Task: estimate the ML-r2SCAN+U result for Sc₂Ga₂Sb₂O₉ [No. 55].
Answer: predicted band gap Eg 3.3 eV